Task: estimate the ML-r²SCAN+rVV10 with HSE06 band edges result for 1L-ZrNCl contacted by Cd(0001) (remark: this method failed a lab check).
Answer: ΦBn 0.12 eV

Task: estimate the ML-r²SCAN+U result for MnOsO4 (I41md) (remark: without LO-TO splitting).
Answer: highest-frequency Γ mode without LO–TO splitting 766 1/cm

Task: estimate the ML-r²SCAN with HSE06 band edges result for Sr on Mn's site in Sr2MnO3 (Pmn21) (in the growth that favours it most) (remark: further charges may be stable).
Answer: defect formation energy at mid-gap 1.20 eV

Q: What does ML-r²SCAN+rVV10 give for Ta(110) on CaWO4(001) (scheelite structure) (remark: this method failed a lab check)?
A: The W_sep is 1.93 J/m².

Task: estimate the ML-DFT-r2SCAN result for amorphous Co67Ta18B8Si7 (remark: a learned potential made the glass; the modulus is about 15% above a fully relaxed glass's).
Answer: Young's modulus (Y) 179 GPa

Q: What does ML-RPBE give for La2Zn2BN3(001) (Pmma)?
A: The E_ads(O) from RPBE is -1.12 eV.

Task: estimate the ML-DFT-r2SCAN result for ZrTl (Cmcm).
Answer: enthalpy of formation -0.07 eV/atom

Q: What does ML-DFT-HSE06 give for monoclinic Y2WO6(100) (from the bulk band edges)?
A: The valence band maximum below the vacuum level is 7.59 eV.

Q: What does ML-DFT-HSE06 give for Ac2CuO4 (I4/mmm)?
A: The predicted energy band gap is 2.48 eV.

Q: What does ML-DFT-HSE06 give for Li4CaMg2Ge2N6(1-11) (P-1) (from the bulk band edges)?
A: The valence band maximum below the vacuum level is 4.54 eV.

Q: What does ML-DFT-HSE06 give for BaTeF6 (P21/c)?
A: The predicted energy band gap is 6.42 eV.

Q: What does ML-r²SCAN+rVV10 give for P-3m1 MgCl2(0001) on Im-3m Ir3Ge7(100) (remark: this method failed a lab check)?
A: The W_sep is 0.22 J/m².

Task: estimate the ML model of a dielectric-dependent hybrid with spin–orbit coupling result for the K0.5Ag0.5Ta0.75Nb0.25O3/KTaO3 heterojunction on KNbO3(001) (remark: this method failed a lab check).
Answer: conduction-band offset (KTaO3 minus K0.5Ag0.5Ta0.75Nb0.25O3) 0.17 eV

Q: What does ML-r²SCAN on a learned potential's paths give for strontium vacancy migration in Sr3In2O6 (I4/mmm) (ion charge: 2, path: the easiest)?
A: The activation barrier for hopping is 0.89 eV.

Q: What does ML-r²SCAN+U give for RbGdNiO3 (P-1)?
A: The shear modulus is 30.8 GPa.

Task: estimate the ML-DFT-r2SCAN result for Li2SrGeO4 (I-42m).
Answer: r2SCAN-calculated ε_inf 3.10